Estimated by a model fitted to DFT

Task: estimate the ML-estimated r2SCAN+rVV10 result for Fm-3m Fe3Al(100) on P4/nmm PbBrF(001) (remark: this method failed a lab check: work of separation).
Answer: work of separation 0.8 J m-2

Q: What does ML-estimated r2SCAN+rVV10 give for hexagonal Ti(0001) on a cubic TiRu(100) substrate?
A: The work of separation is 5.9 J m-2.

Task: estimate the ML-estimated r2SCAN+rVV10 result for Be(0001) on TiN(110) (rock salt structure) (remark: this method has passed no lab check, and failed one on pairs that react).
Answer: work of separation 2.9 J m-2

Q: What does ML-estimated r2SCAN+rVV10 give for W(100) (Im-3m) on a tetragonal Ti5Si4(001) substrate?
A: The work of separation is 4.8 J m-2.

Task: estimate the ML-estimated r2SCAN+rVV10 result for cubic NdZn(100) on a cubic LaZn(110) substrate.
Answer: work of separation 2.1 J m-2

Q: What does ML-estimated r2SCAN+rVV10 give for rhombohedral RbTbSe2(11-20) on a trigonal Li2CeN2(0001) substrate?
A: The work of separation is 0.7 J m-2.

Task: estimate the ML-estimated r2SCAN+rVV10 result for cubic TbMg(111) on a cubic ZrW2(111) substrate.
Answer: work of separation 3.9 J m-2

Q: What does ML-estimated r2SCAN+rVV10 give for hexagonal NbN(10-12) on a hexagonal LiPd(10-10) substrate?
A: The work of separation is 3.3 J m-2.

Task: estimate the ML-estimated r2SCAN+rVV10 result for cubic PdSb2(100) on a monoclinic Sc2Si2O7(010) substrate (remark: this method failed a lab check: work of separation).
Answer: work of separation 0.5 J m-2

Q: What does ML-estimated r2SCAN+rVV10 give for orthorhombic Mo2C(101) on a cubic Fe3Al(111) substrate?
A: The work of separation is 4.8 J m-2.

Task: estimate the ML-estimated r2SCAN+rVV10 result for hexagonal TaSi2(0001) on a hexagonal Er(0001) substrate.
Answer: work of separation 3.5 J m-2

Q: What does ML-estimated r2SCAN+rVV10 give for hexagonal ZrB2(10-11) on an orthorhombic FeB(001) substrate?
A: The work of separation is 3.6 J m-2.